# ML estimates for possibly hypothetical materials (not calculations)

Zn3RhCu in Cmcm
functional: ML-DFT-r2SCAN
width of the energy range where the principal components of Re ε differ in sign: 0.000 eV

Y2Ir3InSi4 in P-4m2, tetragonal
functional: ML-DFT-r2SCAN
width of the energy range where the principal components of Re ε differ in sign: 0.000 eV

Sr2Co4PtSn3 in P-4m2
functional: ML-DFT-r2SCAN
width of the energy range where the principal components of Re ε differ in sign: 0.000 eV

ErGa5NiGe4 in P-3m1
functional: ML-DFT-r2SCAN
width of the energy range where the principal components of Re ε differ in sign: 0.001 eV

ScHfC2 in P63/mmc, hexagonal
functional: ML-DFT-r2SCAN
width of the energy range where the principal components of Re ε differ in sign: 0.000 eV

Sr6Sc12Nb15Pt3Au in P-4m2, tetragonal
functional: ML-DFT-r2SCAN
width of the energy range where the principal components of Re ε differ in sign: 0.000 eV

Co10Be11Al5 in P4mm, tetragonal
functional: ML-DFT-r2SCAN
width of the energy range where the principal components of Re ε differ in sign: 0.000 eV

TmHf14Co7Ni7Pt3 in P4/mmm, tetragonal
functional: ML-DFT-r2SCAN
width of the energy range where the principal components of Re ε differ in sign: 0.000 eV

FePt6Zn2 in P-62m, hexagonal
functional: ML-DFT-r2SCAN
width of the energy range where the principal components of Re ε differ in sign: 0.000 eV

Mg2Ru5B2P in P4/mbm, tetragonal
functional: ML-DFT-r2SCAN
width of the energy range where the principal components of Re ε differ in sign: 0.000 eV

Pr2Be2Co3Ge3 in Pc, monoclinic
functional: ML-DFT-r2SCAN
width of the energy range where the principal components of Re ε differ in sign: 0.000 eV

Ba3Cu4Rh2 in P-3, trigonal
functional: ML-DFT-r2SCAN
width of the energy range where the principal components of Re ε differ in sign: 0.000 eV

Ta2TiRh6 in C2/m
functional: ML-DFT-r2SCAN
width of the energy range where the principal components of Re ε differ in sign: 0.000 eV

Zr2AsTe in P63/mmc, hexagonal
functional: ML-DFT-r2SCAN
width of the energy range where the principal components of Re ε differ in sign: 0.000 eV

Ca5Ga2In in Pbam, orthorhombic
functional: ML-DFT-r2SCAN
width of the energy range where the principal components of Re ε differ in sign: 0.000 eV

Ca2Ti3AuSb4 in P-4m2, tetragonal
functional: ML-DFT-r2SCAN
width of the energy range where the principal components of Re ε differ in sign: 0.010 eV

GdCuPt in P63/mmc, hexagonal
functional: ML-DFT-r2SCAN
width of the energy range where the principal components of Re ε differ in sign: 0.000 eV

Nb6Re2O2As in P3, trigonal
functional: ML-DFT-r2SCAN
width of the energy range where the principal components of Re ε differ in sign: 0.000 eV

ScRh2La in P63/mmc, hexagonal
functional: ML-DFT-r2SCAN
width of the energy range where the principal components of Re ε differ in sign: 0.000 eV

Sc2Ir3Al in R-3m, rhombohedral
functional: ML-DFT-r2SCAN
width of the energy range where the principal components of Re ε differ in sign: 0.000 eV

IrAuGa4 in I41/amd, tetragonal
functional: ML-DFT-r2SCAN
width of the energy range where the principal components of Re ε differ in sign: 0.000 eV

Ni4Zn3Sn in Pmmn, orthorhombic
functional: ML-DFT-r2SCAN
width of the energy range where the principal components of Re ε differ in sign: 0.000 eV

Nb3Ga3Pd5Ru4 in Pnma, orthorhombic
functional: ML-DFT-r2SCAN
width of the energy range where the principal components of Re ε differ in sign: 0.000 eV

MnRhCuGe in I-4m2
functional: ML-DFT-r2SCAN
width of the energy range where the principal components of Re ε differ in sign: 0.000 eV

Y2Ga5Co3 in P-4m2, tetragonal
functional: ML-DFT-r2SCAN
width of the energy range where the principal components of Re ε differ in sign: 0.000 eV

La8Y4Co3Bi4Pd in C2/m, monoclinic
functional: ML-r²SCAN+rVV10
width of the energy range where the principal components of Re ε differ in sign: 0.000 eV

BaPtBi2 in Cmmm, orthorhombic
functional: ML-r²SCAN+rVV10
width of the energy range where the principal components of Re ε differ in sign: 0.000 eV

La2Hf18Ga9AgGe4B3 in R3m, rhombohedral
functional: ML-DFT-r2SCAN
width of the energy range where the principal components of Re ε differ in sign: 0.000 eV

SrPdCo3 in I4mm, tetragonal
functional: ML-DFT-r2SCAN
width of the energy range where the principal components of Re ε differ in sign: 0.000 eV

VRhGa in P-62m, hexagonal
functional: ML-DFT-r2SCAN
width of the energy range where the principal components of Re ε differ in sign: 0.000 eV

Y3Zn2MoRuPt6 in Pmma
functional: ML-DFT-r2SCAN
width of the energy range where the principal components of Re ε differ in sign: 0.000 eV

ScHf4In5 in P4/mmm
functional: ML-DFT-r2SCAN
width of the energy range where the principal components of Re ε differ in sign: 0.000 eV